# Neural-network predictions

Calculations on triclinic C28H46Li2N4 in P-1, no. 2 with ML-r2SCAN+rVV10 yield a hole mass of 10 m_e. Calculations on orthorhombic IrPtBe4 in F222, no. 22 with ML-r²SCAN yield a formation energy of -0.6 eV/atom. Calculations on the β-(InxGa1−x)2O3 (x = 0.125)/β-(AlxGa1−x)2O3 (x = 0.375) heterojunction (substrate: β-AlGaO3(001)) with an ML model of a dielectric-dependent hybrid with spin–orbit coupling (remark: this method failed a lab check) yield a hole barrier from the first layer into the second of 0.1 eV. With ML-r²SCAN, we obtain for monoclinic Dy3Y6TiCuAs2Se13 in P2/c, no. 13 an electron effective mass of 1.0 m_e. Calculations on HfSi on amorphous HfSiO4 with ML-r²SCAN (remark: a learned potential made the glass) yield a unrelaxed work of separation of 1.6 J/m². With ML-r2SCAN+rVV10, we obtain for a MgAg (110) [Pm-3m]/Cu (100) [Fm-3m] stack, lattice match 2 (remark: this method failed a lab check) a work of separation of 2.5 J/m². Calculations on Fd-3m HfW2(110) on P63/mmc Hf(10-10) with ML-r2SCAN+rVV10 (remark: this method failed a lab check) yield a work of separation of 5.2 J/m². With ML-r2SCANh, we obtain for tetragonal BeAl2GeAs4 in I-4, no. 82 an electronic permittivity of 9. With ML-r2SCAN+rVV10, we obtain for tetragonal dipotassium hexachlorotungstate in I4/mmm, no. 139 (at T = 300 K) an isotopically pure lattice thermal conductivity of 0.6 W/(m K). With ML-r2SCAN+rVV10 with HSE06 band edges, we obtain for the Sr-terminated SrHfO3 (010)/Rh (111) interface an electron barrier of 2.8 eV. Calculations on amorphous Ge20Si7Se31Te42 with ML-r2SCAN+D3 (remark: a learned potential made the glass) yield a predicted gap without tail states of 1.2 eV. Calculations on the (114) tetragonal GaMn2Au5 surface in I4/mmm, no. 139 with ML-RPBE yield an adsorption energy of O by RPBE of 0.5 eV.